Surrogate-model predictions for materials that may not exist (not simulated directly)

Calculations on amorphous La$_{0.47}$Si$_{0.31}$Sc$_{0.17}$Ti$_{0.05}$O$_x$N$_y$ (N/(N+O) = 0.31) with an ML model of a learned potential yield a density of 4.92 g/cm³.

Calculations on Ni$_4$PdGa$_3$ (110) (space group Im-3m, #229) with an ML model of the study of adsorption in HSE06+D4 (starting from r2SCAN's structures) yield an adsorption energy of CH3 by HSE06+D4 of 0.57 eV.

With ML-RPBE, we obtain for MgNb$_2$Ag$_4$Pd$_2$ (10-2) (space group C2, #5) an adsorption energy of H by RPBE of -0.47 eV.

Calculations on Rh$_5$Zr (space group P-62m, #189) with ML-r2SCAN yield a plasma frequency of 4.57 eV.

With ML-r2SCAN, we obtain for Hg7GeBiCl7O7 (space group P21/c) a hole mass of 3.08 m_e.

With ML-HSE06 + spin-orbit coupling, we obtain for GaAs0.6875Sb0.3125/In0.8125Ga0.1875As0.1875P0.8125 on Ge(110) (remark: this method failed a lab check) a hole barrier from the first layer into the second of 0.64 eV.

With ML-HSE06, we obtain for K$_3$Cd$_2$ZnF$_9$ (space group P-3m1, #164) an estimated band gap of 5.46 eV.

With ML-RPBE, we obtain for Mo$_4$PdHg (102) (space group Pmma, #51) an adsorption energy of N by RPBE of -1.15 eV.

Calculations on a neutral Sb vacancy in FeCoRhSbAs$_4$ (space group I4/mmm, #139) (Sb-rich limit) with ML-r2SCAN yield a defect formation energy of 1.20 eV.

With ML-r2SCAN+rVV10 with HSE06 band edges, we obtain for a film of HoMg(100) on TmNiSb(100) (remark: this method failed a lab check; 4f levels left out) an electron barrier of 0.15 eV.

Calculations on the Hg$_x$Mg$_{1-x}$Se (x = 0.625)/Zn$_x$Mg$_{1-x}$Se (x = 0.25) heterojunction, pseudomorphic on InAs$_{0.625}$P$_{0.375}$(110) with ML-HSE06 + spin-orbit coupling (remark: this method failed a lab check) yield an electron barrier from the first layer into the second of 1.25 eV.

With ML-r2SCAN+rVV10 with HSE06 band edges, we obtain for Li on Sr's site in Sr3AlP3 (space group Cmce) (remark: further charges may be stable) a transition level above valence band (0/-1) of 0.35 eV.

Calculations on a dilute solid solution of arsenic in bcc gallium (space group Im-3m, #229) with ML-r2SCAN yield a heat of solution from its element of 0.53 eV.

With ML-r2SCAN, we obtain for Sm2Co17H3 (space group R-3m) a plasma frequency of 2.86 eV.

Calculations on bilayer Ga2Ge2O5(OH)4 with ML-r2SCAN+rVV10 (remark: this method failed a lab check) yield a work of separation of 0.418 J/m².

Calculations on KBC$_4$N$_4$ (space group P2, #3) with ML-r2SCAN yield a shear modulus of 4.48 GPa.